Machine-learning estimates, not calculations

formula; symmetry; case; theory; remark; result
α-Al2O3; R-3c; C occupying one Al site and Te occupying one O site side by side; ML-estimated HSE06; -; pair binding energy at total charge +1 2.43 eV
polar orthorhombic HfO2; -; vacancy left by a missing O atom as a nearest neighbour of Br at a site normally held by O; ML-predicted HSE06; shallow levels aren't counted; transition level above valence band (+2/+1) 3.85 eV